Surrogate-model predictions

4H-silicon carbide [P6<sub>3</sub>mc, #186], O in an interstitial position next to Sc at the Si position by ML-HSE (remark: shallow levels aren't counted) → (+1/0) level relative to the valence band maximum 0.54 eV
alpha-Al2O3 [R-3c], interstitial Ni next to interstitial O by ML-estimated HSE (remark: shallow levels aren't counted) → (0/-1) level relative to the valence band maximum 4.17 eV